Estimates from a network trained on simulations for real and hypothetical materials (not simulated directly):

amorphous 58.7Al2O3–21.5ZrO2–13.2HfO2–6.6Y2O3 (mol%)
functional: ML-r2SCAN+rVV10
remark: a learned potential made the glass
density (d): 4.4 g cm⁻³

amorphous Fe59B35Mo6 alloy
functional: ML-r2SCAN
remark: a learned potential made the glass
density (d): 7.3 g cm⁻³

amorphous 79.8SiO2–15.6Al2O3–4.6GeO2 (mol%)
functional: ML-r2SCAN+rVV10
remark: a learned potential made the glass
density (d): 2.4 g cm⁻³

amorphous 65ZrO2–24PbO–11MgO (mol%)
functional: ML-r2SCAN+rVV10
remark: a learned potential made the glass
density (d): 6.1 g cm⁻³

amorphous Ge52Li29B19 oxide
functional: ML-r2SCAN+rVV10
remark: a learned potential made the glass
density (d): 3.5 g cm⁻³

amorphous 50.8GeO2–41.1SiO2–8.1Al2O3 (mol%)
functional: ML-r2SCAN+rVV10
remark: a learned potential made the glass
density (d): 3.0 g cm⁻³

amorphous 43.5SnO2–31.5ZnO–8.7Ga2O3–16.3SiO2 (mol%)
functional: ML-r2SCAN+rVV10
remark: a learned potential made the glass
density (d): 5.5 g cm⁻³

amorphous Ba75Si25 oxide
functional: ML-r2SCAN+rVV10
remark: a learned potential made the glass
density (d): 5.1 g cm⁻³

amorphous Sb43Ge36Se21
functional: ML-r2SCAN+rVV10
remark: a learned potential made the glass
density (d): 5.6 g cm⁻³

amorphous 24.2Ga2O3–44.7SiO2–31.1ZnO (mol%)
functional: ML-r2SCAN+rVV10
remark: a learned potential made the glass
density (d): 4.0 g cm⁻³

amorphous Nb61Ge24Si15 oxide
functional: ML-r2SCAN+rVV10
remark: a learned potential made the glass
density (d): 3.8 g cm⁻³

a-Si0.46B0.26Hf0.2Al0.08O0.732N0.732
functional: ML-r2SCAN+rVV10
remark: a learned potential made the glass
density (d): 4.2 g cm⁻³

a-Sn5S59Se36
functional: ML-r2SCAN+rVV10
remark: a learned potential made the glass
density (d): 3.0 g cm⁻³

amorphous Si77Sn23 oxide
functional: ML-r2SCAN+rVV10
remark: a learned potential made the glass
density (d): 3.1 g cm⁻³

amorphous Ni51B34Ta15 alloy
functional: ML-r2SCAN
remark: a learned potential made the glass
density (d): 10.1 g cm⁻³

amorphous Si47P31B22 oxide
functional: ML-r2SCAN+rVV10
remark: a learned potential made the glass
density (d): 2.3 g cm⁻³

amorphous 71.8BaO–28.2Ta2O5 (mol%)
functional: ML-r2SCAN+rVV10
remark: a learned potential made the glass
density (d): 6.4 g cm⁻³

amorphous 57.1SiO2–27.9Li2O–15B2O3 (mol%)
functional: ML-r2SCAN+rVV10
remark: a learned potential made the glass
density (d): 2.3 g cm⁻³

amorphous 54.2Ta2O5–12.5La2O3–20SiO2–13.3TiO2 (mol%)
functional: ML-r2SCAN+rVV10
remark: a learned potential made the glass
density (d): 6.7 g cm⁻³

amorphous 59.7SiO2–18.8Y2O3–11B2O3–10.4MgO (mol%)
functional: ML-r2SCAN+rVV10
remark: a learned potential made the glass
density (d): 3.3 g cm⁻³

a-Ga42Te58
functional: ML-r2SCAN+rVV10
remark: a learned potential made the glass
density (d): 5.4 g cm⁻³

amorphous 38.7Ta2O5–22.6Bi2O3–38.7TeO2 (mol%)
functional: ML-r2SCAN+rVV10
remark: a learned potential made the glass
density (d): 7.4 g cm⁻³

a-Ge35As13Te44Se8
functional: ML-r2SCAN+rVV10
remark: a learned potential made the glass
density (d): 5.2 g cm⁻³

amorphous 73ZnO–27TiO2 (mol%)
functional: ML-r2SCAN+rVV10
remark: a learned potential made the glass
density (d): 5.1 g cm⁻³